Machine-learning estimates, not calculations

A Ti-for-Hf substitution adjacent to an I-for-O substitution in monoclinic HfO₂ [#14] was studied in estimated HSE06, where its pair binding energy for I(O)••••• + Ti(Hf)× ⇌ (I(O)–Ti(Hf))••••• (energy cost of separating the pair) equals 1.33 eV.